# Values estimated by a neural network for known or invented materials (not first-principles results)

When the (01-11) surface of RbAlMo2O8 [P-3m1] (from the bulk band edges) is calculated with ML-hybrid DFT (HSE06), the ionisation energy is 8.72 eV.
We ran ML-r²SCAN+rVV10 on amorphous Si71Al20B9 oxynitride with 13% N (remark: a learned potential made the glass) and found that its ΔEf is -2.67 eV per atom.
We ran ML-DFT (r2SCAN) on a Hf₅Si₃ contact on AlGaN₂ (0001) and found that its interfacial energy γ is 0.39 J m-2.
When a-S₀.₄₉Se₀.₂₅Ge₀.₁₆Te₀.₁ is calculated with ML-r²SCAN with HSE06's shift (remark: a learned potential made the glass; this method failed a lab check), the estimated Tauc gap energy ET is 1.65 eV.
When BiAl2O5 [P21] is calculated with ML-DFT (r2SCAN) (remark: without LO-TO splitting), the highest Γ-point phonon frequency is 782 cm⁻¹.
We ran ML-r²SCAN+rVV10 with HSE06 band edges on P-3m1 SrMg2Sb2(0001) on F-43m AlSb(110) and found that its VBO (SrMg₂Sb₂ relative to AlSb) is -0.02 eV.
We ran ML-hybrid DFT (HSE06) on Ca₃Ta₂Re₂O₁₂ [#1] and found that its estimated Eg is 1.85 eV.
We ran ML-DFT (r2SCAN) on a PtSn₄ contact on Si (100) and found that its interfacial energy γ is 0.70 J m-2.